Si7Y5(101) surface [C2/m]
functional: ML-DFT-r2SCAN
surface energy per unit area: 1.02 J/m^2

monolayer MoTe2 on Rh(100)
functional: ML-r2SCAN+rVV10 with HSE06 band edges
remark: this method failed a lab check
electron Schottky barrier: 0.79 eV

W(110) on FeB-type TiSi(210)
functional: ML-r2SCAN+rVV10
remark: this method failed a lab check
work of separation W_sep: 4.38 J/m^2

non-crystalline Nb-B-Si-O (cation ratio Nb:B:Si = 84:8:8)
functional: ML-r2SCAN+rVV10
remark: a learned potential made the glass
E: 62 GPa

Se6Tl2Y2Zr [C2/m]
functional: ML-r2SCAN+rVV10
effective mass of a hole (m*h): 0.36 m0

AlK2Mg12O16Sc(0001) surface [R-3m]
functional: ML-r2SCAN+rVV10
surface energy per unit area: 0.94 J/m^2

Sr2ScGaO5 [Ima2], Li on Sr's site
functional: ML-r2SCAN with HSE06 band edges
remark: further charges may be stable
(-1/0) level relative to the valence band maximum: 0.81 eV

LaMoO6Ra2 [C2/m]
functional: ML-r2SCAN+U
enthalpy of formation: -2.96 eV atom⁻¹

largely disordered Pb3Al/a-ZrO2
functional: ML-DFT-r2SCAN
remark: a learned potential made the glass; this method failed a lab check
WF_eff: 3.84 eV

Si(100) contacted by Zr2Ag
functional: ML-r2SCAN with HSE06 band edges
remark: this method failed a lab check
electron Schottky barrier: 0.24 eV

GaP(110) (F-43m) covered by KAs(001) (P212121)
functional: ML-r2SCAN+rVV10 with HSE06 band edges
VBM of KAs relative to GaP: 1.49 eV

interface of β-In0.5Al0.5GaO3 with β-In0.25Al0.75GaO3 (substrate: β-Al0.25In0.25Ga1.5O3(010))
functional: an ML model of a dielectric-dependent hybrid with spin–orbit coupling
remark: this method failed a lab check
VBM of β-Al0.5In0.5GaO3 relative to β-Al0.75In0.25GaO3: 0.17 eV

Hf3In4O16Sn2 [C2/m]
functional: ML-DFT-r2SCAN
predicted band gap Eg: 2.34 eV

Tl(0001) on TaSi2(0001) (C40 structure)
functional: ML-r2SCAN+rVV10
remark: this method failed a lab check
work of separation W_sep: 1.49 J/m^2

interface of Ge0.625Si0.375 with Ge0.75Si0.25 (substrate: Ge(110))
functional: ML-HSE06 with spin–orbit coupling
remark: this method failed a lab check
VBM of Si0.375Ge0.625 relative to Si0.25Ge0.75: -0.07 eV

Au2NdOsSe [I4mm]
functional: ML-DFT-r2SCAN
shear modulus: 30.2 GPa

interface of β-Al0.25In0.25Ga1.5O3 with β-Ga0.5Al1.5O3 (substrate: β-Al1.25In0.5Ga0.25O3(−201))
functional: an ML model of a dielectric-dependent hybrid with spin–orbit coupling
remark: this method failed a lab check
CBM of β-Al1.5Ga0.5O3 relative to β-Al0.25In0.25Ga1.5O3: 1.03 eV

PdPb2 on AlGaAs2(110)
functional: ML-r2SCAN with HSE06 band edges
remark: this method failed a lab check
electron Schottky barrier: 1.03 eV

non-crystalline titanium niobium bismuth silicon oxide (Ti0.5Nb0.27Bi0.19Si0.04O2.04)
functional: ML-r2SCAN+rVV10
remark: a learned potential made the glass
ΔE_form: -2.86 eV atom⁻¹

BL Ta4Co2PdSe12
functional: ML-r2SCAN+rVV10
remark: this method failed a lab check
ideal work of separation: 0.340 J/m^2

TiVNiAg5S8 [P-42m]
functional: ML-r2SCAN+U and HSE06
static dielectric constant κ: 5.92

AuGaS4Ti [Imma]
functional: ML-DFT-r2SCAN
enthalpy of formation: -0.88 eV atom⁻¹

As5CaLa4 [I-43m]
functional: ML-r2SCAN+rVV10
plasma energy ħω_p: 2.05 eV

B4O8Ti [C2/m], Fe_Ti center
functional: ML-DFT-HSE06
remark: further charges may be stable
(-1/0) level relative to the valence band maximum: 1.11 eV